Surrogate-model predictions

{"formula": "R-3m CdCl2(0001) on P-3m1 CaI2(0001)", "xc": "ML-r2SCAN+rVV10", "ideal work of separation [J m⁻²]": 0.16}
{"formula": "P63/mmc NiSb(0001) grown on P4/mmm MnIr(112)", "xc": "ML-r2SCAN+rVV10", "ideal work of separation [J m⁻²]": 3.67}
{"formula": "Fm-3m TiC(100) grown on R-3 BaSnF6(01-12)", "xc": "ML-r2SCAN+rVV10", "remark": "this method failed a lab check: work of separation", "ideal work of separation [J m⁻²]": 0.73}
{"formula": "CuPd(110)/WSi2(110) interface", "xc": "ML-r2SCAN+rVV10", "remark": "this method has passed no lab check, and failed one on pairs that react", "ideal work of separation [J m⁻²]": 3.88}
{"formula": "P63/mmc NiAs(10-11) grown on F-43m BeS(110)", "xc": "ML-r2SCAN+rVV10", "remark": "this method failed a lab check: work of separation", "ideal work of separation [J m⁻²]": 0.77}
{"formula": "Fm-3m Co2MnSi(110) grown on Pnma CsPbBr3(010)", "xc": "ML-r2SCAN+rVV10", "remark": "this method failed a lab check: work of separation", "ideal work of separation [J m⁻²]": 0.87}
{"formula": "Pm-3m VRh3(100) grown on P4/nmm BiOI(001)", "xc": "ML-r2SCAN+rVV10", "remark": "this method failed a lab check: work of separation", "ideal work of separation [J m⁻²]": 0.97}
{"formula": "Pnma LaInO3(100) on Fm-3m NaCl(100)", "xc": "ML-r2SCAN+rVV10", "ideal work of separation [J m⁻²]": 0.53}
{"formula": "R-3c Zr3O(10-11) on Fd-3m ZrW2(100)", "xc": "ML-r2SCAN+rVV10", "ideal work of separation [J m⁻²]": 4.49}
{"formula": "Fm-3m ScS(100) grown on P63/mcm Ta5N6(10-10)", "xc": "ML-r2SCAN+rVV10", "ideal work of separation [J m⁻²]": 3.14}
{"formula": "Fd-3m HfW2(100) grown on Pm-3m MgAg(100)", "xc": "ML-r2SCAN+rVV10", "ideal work of separation [J m⁻²]": 3.34}
{"formula": "F-43m InAs(111)A grown on R-3m Cs2O(0001)", "xc": "ML-r2SCAN+rVV10", "ideal work of separation [J m⁻²]": 0.32}
{"formula": "Pm-3m BaMoO3(110) on I41/amd YSi2(103)", "xc": "ML-r2SCAN+rVV10", "ideal work of separation [J m⁻²]": 1.15}
{"formula": "R-3m PtCoO2(0001) grown on Pnma HfSi(210)", "xc": "ML-r2SCAN+rVV10", "ideal work of separation [J m⁻²]": 5.94}
{"formula": "P21/m ZrSe3(001) on P-4m2 Si3Ge(112) [diamond structure (110)]", "xc": "ML-r2SCAN+rVV10", "ideal work of separation [J m⁻²]": 0.73}
{"formula": "I4/mcm Ta2Si(211) grown on P6/mmm YCu5(10-10)", "xc": "ML-r2SCAN+rVV10", "ideal work of separation [J m⁻²]": 3.27}
{"formula": "Fm-3m TbAs(100) grown on Fm-3m Pb(110)", "xc": "ML-r2SCAN+rVV10", "ideal work of separation [J m⁻²]": 0.68}
{"formula": "Pm-3m ScRh3(111) grown on P63/mmc MoSe2(0001)", "xc": "ML-r2SCAN+rVV10", "remark": "this method failed a lab check: work of separation", "ideal work of separation [J m⁻²]": 1.77}
{"formula": "Fm-3m VN(100) on Fd-3m TiW(110) [bcc (110)]", "xc": "ML-r2SCAN+rVV10", "ideal work of separation [J m⁻²]": 3.81}
{"formula": "Ir(111)/MoB(112) interface", "xc": "ML-r2SCAN+rVV10", "remark": "this method has passed no lab check, and failed one on pairs that react", "ideal work of separation [J m⁻²]": 4.97}
{"formula": "C2/c ZrMo2O8(001) grown on F-43m InSb(110)", "xc": "ML-r2SCAN+rVV10", "ideal work of separation [J m⁻²]": 0.4}
{"formula": "Cmcm CaAg(010) grown on R-3m MoB2(10-14)", "xc": "ML-r2SCAN+rVV10", "ideal work of separation [J m⁻²]": 2.01}
{"formula": "P6/mmm HfB2(10-11) on Pnma SrZnO2(100)", "xc": "ML-r2SCAN+rVV10", "remark": "this method failed a lab check: work of separation", "ideal work of separation [J m⁻²]": 1.46}
{"formula": "Au(111)/BaO(110) interface", "xc": "ML-r2SCAN+rVV10", "remark": "this method failed a lab check: a work of adhesion's change between two substrates", "ideal work of separation [J m⁻²]": 0.85}